Estimates for ideal, clean interfaces

Within ML-estimated r²SCAN+rVV10, CuAu$_{3}$(100)/ZnP$_{2}$(001) (remark: this method failed a lab check: work of separation) is found to have an interfacial work of separation of 1.57 J m⁻². In(101)/Nb$_{3}$Si$_{2}$(111) was studied in ML-estimated r²SCAN+rVV10, where its interfacial work of separation equals 2.5 J m⁻².